These calculated values have been blurred a little, so none is exact.

The short answer is that the approximate r2SCAN+rVV10 reversible work per unit area to separate the interface into two free surfaces for the La (001)–N-terminated ε-Fe2N-structured Ta<sub>2</sub>N (11−21) interface (remark: this method failed its lab check) is about 2.3 J m-2.
What does approximate r2SCAN+rVV10 give for the work per unit area to separate the interface into two free surfaces of rhombohedral Bi (01-12) on orthorhombic Li<sub>2</sub>PdO<sub>2</sub> (011) (remark: this method failed a lab check: work of separation)? 0.22 J m-2.
For reference, the approximate r2SCAN+rVV10 work per unit area to separate the interface into two free surfaces for orthorhombic RuB<sub>2</sub> (100) on hexagonal Ru (0001) is about 4.46 J m-2.
The table lists the approximate r2SCAN+rVV10 reversible work per unit area to separate the interface into two free surfaces for the Tl (0001)–zircon-structured YVO<sub>4</sub> (110) interface (remark: this method failed a lab check: a work of adhesion's change between two substrates) as 0.09 J m-2.
We report the approximate r2SCAN+rVV10 work per unit area to separate the interface into two free surfaces for cubic PbSe (110) on orthorhombic La<sub>2</sub>TiO<sub>5</sub> (001) as 0.96 J m-2.
Applied to cubic GaP (110) on cubic ZnTe (110), approximate r2SCAN+rVV10 gives the work per unit area to separate the interface into two free surfaces as about 0.70 J m-2.
For tetragonal SrHBr (001) on orthorhombic CaNb<sub>2</sub>O<sub>4</sub> (100), the approximate r2SCAN+rVV10 work per unit area to separate the interface into two free surfaces is about 0.50 J m-2.
Within approximate r2SCAN+rVV10, the work per unit area to separate the interface into two free surfaces for F-43m BP(111)B on Cmcm BaPdS2(110) comes to about 0.61 J m-2.
Approximate r2SCAN+rVV10 predicts the work per unit area to separate the interface into two free surfaces for orthorhombic Fe<sub>3</sub>Al<sub>2</sub>Si<sub>4</sub> (001) on hexagonal Ta<sub>2</sub>AlC (0001) to be 4.6 J m-2.
For reference, the approximate r2SCAN+rVV10 work per unit area to separate the interface into two free surfaces for trigonal Ta<sub>2</sub>C (01-11) on hexagonal WN (10-10) is 3.44 J m-2.
For cubic MgCu<sub>2</sub> (100) on tetragonal V<sub>3</sub>S (110), the approximate r2SCAN+rVV10 work per unit area to separate the interface into two free surfaces is 2.9 J m-2.
Our approximate r2SCAN+rVV10 estimate of the work per unit area to separate the interface into two free surfaces for Fm-3m PbS(100) on Fm-3m Tl2PtCl6(100) is 1.0 J m-2.
In the approximate r2SCAN+rVV10 description of R-3m RbPrSe2(10-14) on R-3m B6As(10-11), the work per unit area to separate the interface into two free surfaces is 0.53 J m-2.
The approximate r2SCAN+rVV10 prediction for the work per unit area to separate the interface into two free surfaces of P63mc ZnO(11-20) on P63mc InN(10-10) is about 1.4 J m-2.
